| Formula | Functional | Valence-band edge of the film above that of the substrate [eV] |
|---|---|---|
| F-43m VFeSb(110) on I-42d CuGaSe2(110) | ML-r2SCAN+rVV10 with HSE06 band edges | 0.36 |